Crystal; Space group; Method; Imaginary part of the dielectric constant at a wavelength of 633 nm
Al1 Mn6 Zn5; Cmmm; ML-DFT-r2SCAN; 16
B2 Ca2 Mo1; Pnma; ML-DFT-r2SCAN; 11
Al1 Cu2 Ga3 Sn6 Y4; P-31m; ML-DFT-r2SCAN; 27
Ga1 La1 O2; R-3m; ML-DFT-r2SCAN; 5